formula  symmetry  system  theory  remark  result
film of Pt$_3$Ti on hafnium silicate  -  -  ML-r²SCAN  a learned potential made the glass; this method failed a lab check  gate electrode EWF 4.91 eV
Ti$_3$MnSn$_4$  C222  -  ML-r²SCAN  -  predicted band gap 0.00 eV
bilayer CuTeBr  -  -  ML-r2SCAN+rVV10  this method failed a lab check  separation work 0.318 J/m2
Sr2TiOF6  Cc  -  ML-r2SCAN+U+rVV10  -  shear modulus μ 34.7 GPa
(001) Li$_2$Mo$_2$O$_7$ surface  P$\bar{1}$  -  ML-GGA-PBEsol  -  ionisation energy 7.85 eV
In0.9375Ga0.0625As0.75P0.25/InP on GaSb(001)  -  -  ML-HSE06 + SOC  this method failed a lab check  conduction band lineup (InP measured from In$_{0.9375}$Ga$_{0.0625}$As$_{0.75}$P$_{0.25}$) 0.36 eV
(102) CsLiS surface  P4/nmm  -  ML-r²SCAN  -  energy of adsorption of COOH (r²SCAN meta-GGA) -0.12 eV
ZnFe17Si2C  C2/m  (010) surface  ML-r²SCAN  -  WF 4.37 eV
Ti$_4$Co$_2$Ni$_{15}$O$_{26}$  P2$_1$/c  -  ML-r2SCAN+U  -  predicted band gap 2.22 eV
zinc oxide/Al$_{0.75}$In$_{0.25}$N heterojunction, (0001) orientation, at the in-plane lattice constant of AlN  -  -  ML-HSE06 + SOC  this method failed a lab check  valence band lineup (ZnO measured from In$_{0.25}$Al$_{0.75}$N) 0.28 eV
KGaMo$_2$O$_8$  C2/c  for T = 300 K  ML-r²SCAN  -  isotopically pure lattice thermal conductivity 1.08 W/(m·K)
a-SiO$_2$–HfO$_2$ (92 mol% SiO$_2$, 8 mol% HfO$_2$)  -  -  ML-r2SCAN+rVV10  a learned potential made the glass  ρ 2.65 g/cm³
FeOH  Pmmn  (001) surface, from the bulk band edges  ML-r2SCAN+U+rVV10  -  ionisation energy 4.88 eV
Y2Te2S  Imm2  (010) surface  ML-r2SCAN+rVV10  -  γ$_{surf}$ 0.50 J/m2
YbAsO4  I41/amd  -  ML-r²SCAN  without LO-TO splitting  highest optical phonon frequency at Γ 897 cm⁻¹
amorphous Al49B31Ta11Bi9 oxynitride with 60% N  -  -  ML-r2SCAN+rVV10  a learned potential made the glass  formation energy E$_f$ -1.78 eV/atom
Li$_2$NpBi$_4$I$_2$Cl  Pm  -  ML-r2SCAN+rVV10  -  predicted band gap 0.08 eV
(01$\bar{1}$2) Co$_3$Al$_3$Sn surface  R$\bar{3}$m  -  ML-r²SCAN  -  WF 4.48 eV
ditantalum boride on top of cadmium telluride (001)  -  -  ML-r²SCAN  -  interface energy per unit area 1.42 J/m2
Mg2MoO4(TeO3)  P21  -  ML-r²SCAN  -  ε(0) 8.2
a-Ge$_{40}$Sb$_{15}$Te$_{16}$S$_{29}$ (at.%)  -  -  ML-r2SCAN+rVV10  a learned potential made the glass  formation energy E$_f$ -0.04 eV/atom
Nb$_2$Se on top of aluminum nitride (000$\bar{1}$)  -  -  ML-r2SCAN with HSE06 band edges  this method failed a lab check  electron barrier height 2.79 eV
Cs$_2$Pd$_2$Sn  Immm  -  ML-r2SCAN+rVV10  -  B$_0$ 26.3 GPa
crystalline Mo3Ta on amorphous ZrO2 with 2 O/nm² between them  -  -  ML-r²SCAN  a learned potential made the glass; this method failed a lab check  gate electrode EWF 3.95 eV